Machine-learning estimates, not calculations

Calculations on the Si_Al-Te_N pair in wurtzite AlN in P63mc with surrogate HSE06 yield a pair binding energy at total charge 0 of 1.96 eV.
With ML-HSE06, we obtain for substitutional hafnium on the silicon sublattice next to scandium replacing a silicon atom in β-Si3N4 in P63/m a defect-pair binding energy for Hf_Si(0) + Sc_Si(-1) → Hf_Si–Sc_Si(-1) of -0.02 eV.
Calculations on the Ag_Hf-N_i complex in ferroelectric orthorhombic HfO2 with estimated HSE06 yield a stabilization energy of the pair in Ag_Hf(0) + N_i(+3) → Ag_Hf–N_i(+3) of 2.01 eV.
With estimated HSE06, we obtain for the B_Ge-Ni_i pair in α-Ge a binding energy associated with B_Ge(-1) + Ni_i(0) → B_Ge–Ni_i(-1) of 0.18 eV.
With ML-estimated HSE06, we obtain for Sb occupying one Mg site with substitutional Sr on the Mg site as its nearest neighbour in rock-salt MgO a fixed-charge binding energy (q = +1) of 0.12 eV.
With ML-hybrid DFT (HSE06), we obtain for the complex formed by vanadium at an interstitial site and C replacing Si in α-quartz silicon dioxide in P3221, #154 a binding energy (positive if they attract) (between neutral defects) of 1.84 eV.
With ML-estimated HSE06, we obtain for Al on Zn's site next to Hf on Zn's site in zinc-blende ZnS a binding energy evaluated at the valence band's top of -0.73 eV.
With ML-estimated HSE06, we obtain for Cd on B's site next to Zn on B's site in BN in F-43m a binding energy of the complex formed via Cd_B(0) + Zn_B(0) → Cd_B–Zn_B(0) of 0.57 eV.